Wherever a method is named below, the value is a machine-learned estimate of what it would give, not a calculation or measurement. Some random noise has been added.

Checked the estimated hybrid DFT (HSE06) binding energy of the complex (positive means attraction) for neutral pair from neutral constituents for substitutional vanadium on the Ge site complexed with F at an interstitial site in zinc-blende SiGe (#216, an ordered alloy) and got about 1.8 eV.
The estimated DFT (r2SCAN) number for the relaxed film-substrate work of separation of the Ag (111)/MoO₂ (010) (tugarinovite structure) interface with Cl at an areal density of 12.1 nm^-2 (remark: not checked against measurements) is about 0.8 J/m2.
Here the binding energy (positive if they attract) (between neutral defects) for Ni on Ge's site next to O on Ge's site in zinc-blende SiGe (F-43m, an ordered alloy) is given by estimated hybrid DFT (HSE06) as 0.66 eV.
The entry for Ge on Zr's site next to Ti on Zr's site in monoclinic ZrO2 (P21/c) records the estimated hybrid DFT (HSE06) binding energy Eb (neutral pair from neutral constituents, > 0 is attractive) as about 0.93 eV.
Based on estimated DFT (r2SCAN), the interfacial work of separation (both surfaces relaxed, impurity retained by the one that binds it more strongly) for Ti-ended PbTiO₃ (100) (tetragonal perovskite structure) coated with Co (0001), with B at an areal density of 7.7 nm^-2 at the boundary (remark: not checked against measurements) is estimated at about 2.7 J/m2.
In the case of substitutional Be at the Zr₅Ge₃/Si (001) interface (remark: an idealized interface), the segregation energy (final minus initial energy as the dopant leaves the semiconductor interior for the best interface site) from estimated DFT (r2SCAN) is about -1.87 eV.
In estimated hybrid DFT (HSE06), the binding energy (positive if they attract) (between neutral defects) associated with interstitial Pd next to interstitial Sc in Si2N2O (Cmc21) is 1.8 eV.
Estimated DFT (r2SCAN) predicts the work of adhesion (energy per area to part the interface into relaxed surfaces, leaving the impurity where the energy is lower) for the Ni (111)/KTaO₃ (110) (cubic perovskite structure) boundary decorated with a sheet density of 1.0e15 P atoms per cm² (remark: not checked against measurements) to be 0.74 J/m2.
For Zn on a host lattice site sitting between the TaPd₂ film and the Ge (110) surface (remark: an idealized interface), estimated DFT (r2SCAN) gives the segregation energy per dopant atom as -1.5 eV.
For reference, the estimated hybrid DFT (HSE06) sequential binding energy (energy with which the preformed neutral cluster holds one further neutral interstitial) for a single Pd interstitial trapped by the vacancy-dopant cluster GaV in diamond-cubic Ge (Fd-3m) is about 3.1 eV.
Within estimated DFT (r2SCAN), the interfacial segregation energy for HfW₂ (relaxed from COD 1538989) on Si (110) with one Mg atom in place of a host Si atom at the interface (remark: an idealized interface) comes to about -3.20 eV.
For a Be–Si defect pair (Be(Sr)–Si(O)) in tetragonal strontium titanate (I4/mcm, no. 140), we find the estimated hybrid DFT (HSE06) binding energy of the complex (energy released on pairing) for neutral pair from neutral constituents to be 2.3 eV.
Estimated relaxed film-substrate work of separation for the NiAl (110)/Li₂O (110) (antifluorite structure) boundary decorated with 13.6 atoms/nm² of S (remark: not checked against measurements) (estimated DFT (r2SCAN)): 0.57 J/m2.
What does estimated hybrid DFT (HSE06) give for the pairing energy for neutral defects (positive means attraction) of a nearest-neighbor H_{i}–H_{S} pair in 2H-MoS2 (#194)? 1.3 eV.
